At the ML-hybrid DFT (HSE06) level, the (131) surface of Ca5SrS6 [C2/m] (from the bulk band edges) shows an ionization energy of 5.29 eV.
At the ML-hybrid DFT (HSE06) level, the (10-11) surface of AgGeSeO3F3 [R-3] (from the bulk band edges) shows an ionization energy of 7.79 eV.
According to ML-DFT (r2SCAN), the (001) surface of BeThN2 [I41/amd] (from the bulk band edges) has an ionization energy of 3.20 eV.
At the ML-r2SCAN+rVV10 level, the (102) facet of BeHg2ZnTe4 [I-42m, #121] (from the bulk band edges) shows an ionization energy of 5.21 eV.
According to ML-DFT (r2SCAN), the (110) facet of BaSnV2O8 [C2/m, #12] (from the bulk band edges) has an ionization energy of 8.52 eV.
At the ML-r2SCAN+rVV10 level, the (110) facet of ordered Cd0.5Zn0.5Te [Pmn2_1, #31] (from the bulk band edges) shows an ionization energy of 5.37 eV.
At the ML-hybrid DFT (HSE06) level, the (02-21) facet of Mn3TeS2 [P321, #150] (from the bulk band edges) shows an ionization energy of 5.68 eV.
At the ML-r2SCAN+rVV10 level, the (001) facet of BiZnBa2Sb [P2_1/m, #11] (from the bulk band edges) shows an ionization energy of 2.41 eV.
According to ML-DFT (r2SCAN), the (10-11) facet of Ta2CaO6 [P-31m, #162] (from the bulk band edges) has an ionization energy of 7.98 eV.
According to ML-r2SCAN+rVV10, the (011) facet of GeYCuS3 [Cmcm, #63] (from the bulk band edges) has an ionization energy of 5.51 eV.
According to ML-hybrid DFT (HSE06), the (001) facet of K2SnO6H6 [P2_1/c, #14] (from the bulk band edges) has an ionization energy of 6.81 eV.
At the ML-DFT (r2SCAN) level, the (110) facet of Hf2Fe2Ba4O11 [P4/mmm, #123] (from the bulk band edges) shows an ionization energy of 5.17 eV.
At the ML-hybrid DFT (HSE06) level, the (010) facet of Ti2Sc3Mg9CN13 [P-1, #2] (from the bulk band edges) shows an ionization energy of 4.26 eV.
At the ML-r2SCAN+U level, the (011) facet of V6Lu2SrO17 [P-1, #2] (from the bulk band edges) shows an ionization energy of 6.03 eV.
According to ML-hybrid DFT (HSE06), the (110) surface of Ba2NbWN5 [Cmc21] (from the bulk band edges) has an ionization energy of 4.53 eV.
At the ML-hybrid DFT (HSE06) level, the (001) surface of BaTiO3 [I4/m] (from the bulk band edges) shows an ionization energy of 6.04 eV.